Si0.125Ge0.875/Ge on ZnSe(110) | ML-HSE06+SOC (remark: this method failed a lab check) | barrier height for electrons going from the first layer to the second layer 0.02 eV
GaSb/In0.3125Al0.6875Sb on In0.875Al0.125As(001) | ML-HSE06+SOC (remark: this method failed a lab check) | barrier height for electrons going from the first layer to the second layer 0.24 eV
interface of GaAs with In<sub>0.6875</sub>Al<sub>0.25</sub>Ga<sub>0.0625</sub>As on InP(001) | ML-HSE06+SOC (remark: this method failed a lab check) | barrier height for electrons going from the first layer to the second layer -0.05 eV
interface of InGaP (In content 68.75%) with InAlSb (In content 25%) on InAs(001) | ML-HSE06+SOC (remark: this method failed a lab check) | barrier height for electrons going from the first layer to the second layer 0.94 eV
interface of In<sub>0.25</sub>Al<sub>0.4375</sub>Ga<sub>0.3125</sub>Sb with InAsP (P content 25%) on In<sub>0.6875</sub>Al<sub>0.3125</sub>As(001) | ML-HSE06+SOC (remark: this method failed a lab check) | barrier height for electrons going from the first layer to the second layer -1.03 eV
interface of GaPSb (Sb content 81.25%) with In<sub>0.1875</sub>Al<sub>0.5</sub>Ga<sub>0.3125</sub>As on In<sub>0.0625</sub>Ga<sub>0.9375</sub>As(001) | ML-HSE06+SOC (remark: this method failed a lab check) | barrier height for electrons going from the first layer to the second layer -0.01 eV
In0.125Al0.625Ga0.25N/In0.1875Al0.5Ga0.3125N on Al0.1875Ga0.8125N(0001) | ML-HSE06+SOC (remark: this method failed a lab check) | barrier height for electrons going from the first layer to the second layer -0.32 eV
interface of InGaP (In content 50%) with AlGaAs (Al content 31.25%) on Al<sub>0.9375</sub>Ga<sub>0.0625</sub>As(001) | ML-HSE06+SOC (remark: this method failed a lab check) | barrier height for electrons going from the first layer to the second layer 0.07 eV